Estimated by a model fitted to DFT

ML-r2SCAN+rVV10 run on Sc5Ge3 (10-10) grown on LaMg (110) finished: work of separation = 2.1 J/m²
ML-r2SCAN+rVV10 run on NbSe2 (0001) grown on LiRhO2 (10-14) (remark: this method failed a lab check: work of separation) finished: work of separation = 1.1 J/m²